Estimated by a model fitted to DFT

At the ML-predicted r2SCAN+rVV10 level, the Nb3Au (111)/CaAgP (10-10) interface (remark: this method failed a lab check: work of separation) shows an ideal work of separation of 3 J/m².